Estimates, from a fitted model

> what's the room-temperature ML-estimated static dielectric constant of FeMgScO4?
15.0
> what's the room-temperature ML-estimated static dielectric constant of CdEu2Sb2?
24.3
> what's the room-temperature ML-estimated static dielectric constant of InTi12Ca6N21?
24.2